amorphous Se₀.₇Ge₀.₁₉P₀.₁₁
functional: ML-r²SCAN with HSE06's shift
remark: a learned potential made the glass; this method failed a lab check
predicted Tauc gap: 1.69 eV

amorphous S₀.₆₄Si₀.₃₃Ge₀.₀₃
functional: ML-r²SCAN with HSE06's shift
remark: a learned potential made the glass; this method failed a lab check
predicted Tauc gap: 3.09 eV

amorphous Zr70Hf30 oxynitride with 22% N
functional: ML-r²SCAN with HSE06's shift
remark: a learned potential made the glass; this method failed a lab check
predicted Tauc gap: 3.62 eV

amorphous Si₀.₆Zr₀.₂₇Na₀.₁₃O₁.₈
functional: ML-r²SCAN with HSE06's shift
remark: a learned potential made the glass; this method failed a lab check
predicted Tauc gap: 5.88 eV

amorphous As19Ga16In4Se61
functional: ML-r²SCAN with HSE06's shift
remark: a learned potential made the glass; this method failed a lab check
predicted Tauc gap: 1.54 eV

amorphous Al74Mg19P7 oxide
functional: ML-r²SCAN with HSE06's shift
remark: a learned potential made the glass; this method failed a lab check
predicted Tauc gap: 5.49 eV

amorphous Al86Sc14 oxide
functional: ML-r²SCAN with HSE06's shift
remark: a learned potential made the glass; this method failed a lab check
predicted Tauc gap: 5.95 eV

amorphous Pb40Cu30La17Zr13 oxide
functional: ML-r²SCAN with HSE06's shift
remark: a learned potential made the glass; this method failed a lab check
predicted Tauc gap: 2.89 eV